Q: What does ML-r²SCAN give for the (11-1) surface of Li4Mg3CdAsP3 (P-1)?
A: The ionization potential (IP) is 4.03 eV.

Task: estimate the ML-r²SCAN result for a neutral O vacancy in PdNb2O6 (C2/c) (O-rich).
Answer: defect formation energy 3.74 eV

Q: What does ML-r²SCAN give for the neutral v$_{Co}$ defect in ScRh$_3$Co$_8$Ga$_4$ (R$\bar{3}$m) (Co-rich limit)?
A: The defect formation energy is 0.55 eV.

Task: estimate the ML-r²SCAN result for SrLaMgZnCu (Amm2).
Answer: heat of formation -0.13 eV/atom